{"compound": "monoclinic Ag1 Lu1 Mg2 S4", "space_group": "P2/m, no. 10", "method": "ML-r²SCAN+rVV10", "valence-band hole effective mass [mₑ]": 0.72}
{"compound": "crystalline AlW gate electrode on a-ZrO2, with 4.5 O/nm² at the interface", "method": "ML-r²SCAN", "remark": "a learned potential made the glass; this method failed a lab check", "WF_eff [eV]": 3.83}
{"compound": "P6_3/m Nb3S4(10-10)/Pm-3m Ca3SnO(100) contact", "method": "ML-r²SCAN+rVV10 with HSE06 band edges", "remark": "this method failed a lab check", "electron Schottky barrier [eV]": 0.63}
{"compound": "Hf27.6Y8.7La3.2O35.7N24.8 glass", "method": "ML-r²SCAN+rVV10", "remark": "a learned potential made the glass", "modulus of elasticity [GPa]": 136}
{"compound": "orthorhombic Ga2 Li1 Na1 Si2", "space_group": "Pmmm, no. 47", "method": "ML-r²SCAN+rVV10", "predicted band gap [eV]": 0.00}
{"compound": "Li4ZnRe2", "space_group": "R3m", "method": "ML-r²SCAN, quasi-harmonic to first order", "average linear CTE at 300 K (r2SCAN) [10⁻⁶/K]": 21.2}
{"compound": "B13.5Ta10.3W7.5O68.7 glass", "method": "ML-r²SCAN with HSE06's shift", "remark": "a learned potential made the glass; this method failed a lab check", "predicted E_g (Tauc) [eV]": 4.37}
{"compound": "rhombohedral Li4 Mn3 O8", "space_group": "R-3m, no. 166", "method": "ML-r²SCAN+U", "valence-band hole effective mass [mₑ]": 4.0}
{"compound": "hexagonal Ba1 Zn5", "space_group": "P6/mmm, no. 191", "method": "ML-r²SCAN", "remark": "without LO-TO splitting", "top zone-centre optical mode [cm^-1]": 196}
{"compound": "Pd in the Ru matrix (T = 800 K)", "method": "ML-r²SCAN", "ΔG_seg (bulk → GB) [eV]": -0.38}
{"compound": "GaS", "space_group": "P-6m2", "system": "Cl on S's site", "method": "ML-DD-RSH-CAM", "remark": "further charges may be stable", "(+1/0) CTL above the VBM [eV]": 1.97}
{"compound": "junction between LaScO3 and LaGaxIn1−xO3 (x = 0.75), (001) orientation, at the in-plane lattice constant of Ca0.5Pb0.5HfO3", "method": "an ML model of a dielectric-dependent hybrid + SOC", "remark": "this method failed a lab check", "valence band offset E_v(LaScO3) − E_v(LaGa0.75In0.25O3) [eV]": -0.01}
{"compound": "orthorhombic calcium metasilicate", "space_group": "Pnma, no. 62", "method": "ML-HSE06", "electronic part of the relative permittivity (ε_el)": 3.40}
{"compound": "Sn2CoF6", "space_group": "P42/mnm", "method": "ML-HSE06", "electronic part of the relative permittivity (ε_el)": 2.92}
{"compound": "monoclinic Ag4 Li6 Mg5 S20 Si5", "space_group": "Pc, no. 7", "method": "ML-r²SCAN", "electronic part of the relative permittivity (ε_el)": 4.39}
{"compound": "hexagonal In1 La1 O2", "space_group": "P6_3/mmc, no. 194", "system": "V_La^{0}, in the lanthanum-rich limit", "method": "ML-r²SCAN+rVV10", "defect formation energy [eV]": 8.29}